* LaIn2(BO3)3 [C2/c], neutral O vacancy, O-rich: ML-r²SCAN formation energy 5.42 eV
* Im-3m Mo(111) on Fdd2 Ba3P4(100): ML-r2SCAN+rVV10 (remark: this method failed a lab check) work of separation 2.71 J/m²